Mo2Cr2Ta5B2(010) surface (space group Cmmm, No. 65)
functional: ML-DFT-r2SCAN
work function: 4.54 eV

Pa3LiO8(0001) surface (space group P-3m1, No. 164)
functional: ML-r2SCAN+rVV10
E_vac − E_VBM: 6.34 eV

Cs2SnTe3 (space group P21/c), temperature: 300
functional: ML-r2SCAN+rVV10
isotopically pure average lattice thermal conductivity at 300 K (r2SCAN, BTE): 0.240 W/m-K

Sr2NiMoO6 (strontium nickel molybdate) (space group P21/c, No. 14)
functional: ML-r2SCAN+U and HSE06
static εr: 21.2

PdSn4/InAlAs2(001) stack
functional: ML-DFT-r2SCAN
energy per unit interface area: 0.59 J/m²

SrWO4 (strontium tungstate) (space group I41/a, No. 88)
functional: ML-DD-r2SCANH with spin-orbit coupling
estimated bandgap energy: 7.56 eV

Ge (space group Fm-3m), dilute Sn solute
functional: ML-DFT-r2SCAN
enthalpy of solution from the pure element: 0.84 eV

crystalline Hf on top of a-HfSiO4
functional: ML-DFT-r2SCAN
remark: a learned potential made the glass; this method failed a lab check
effective workfunction Φ_eff: 3.88 eV